Q: What does ML-r2SCAN+rVV10 give for Au1 C2 I6 K2 Pt1 Rb7 [Pmn21]?
A: The shear modulus G is 8 GPa.